Surrogate-model predictions

BeO, F_O with a neighbouring V_O in charge state +1, wurtzite / ML-r2SCAN / hopping barrier for long-range diffusion 4.68 eV
WS2 (P63/mmc), interstitial In atoms in charge state +3, bulk 2H / surrogate HSE06 / kinetic barrier to long-range diffusion 1.23 eV
SiC (P63mc), Y_Si–V_Si pair [-1], 4H / ML-estimated r2SCAN / rate-limiting migration barrier 4.23 eV
zinc-blende ZnS, interstitially diffusing Be, q = +2 / ML-predicted r2SCAN / diffusion barrier 0.79 eV
SnO2 (P42/mnm), Cd on interstitial sites with charge +2, rutile / estimated HSE06 / migration barrier 0.2 eV
Si (Fd-3m), As migration by the interstitial mechanism, diamond-cubic, charge 0 / estimated HSE06 / long-range migration barrier 0.29 eV
Y2O3 (Ia-3), vacancy-mediated Nb diffusion, bixbyite, on Y's site, paired with a vacancy of Y, charge -2 / estimated r2SCAN / long-range migration barrier 3.17 eV
HfSiO4, As_i in the +5 charge state, zircon-type / surrogate HSE06 / diffusion barrier 1.74 eV
TaC (Fm-3m), Hf hopping via vacancies, rock-salt, on Ta's site, paired with a vacancy of Ta / ML-predicted r2SCAN / migration barrier 5.08 eV
Ge (Fd-3m), hafnium migration by the vacancy mechanism, diamond-cubic, on Ge's site, paired with a vacancy of Ge, charge +1 / surrogate r2SCAN / energy barrier for diffusion (excluding formation) 1.73 eV
α-Al2O3, Ta(Al) diffusing via V(Al) carrying total charge -2 / ML-predicted HSE06 / hopping barrier for long-range diffusion 2.67 eV
zinc-blende InP, +3 state of Cr on interstitial sites / ML-estimated HSE06 / migration enthalpy 1.57 eV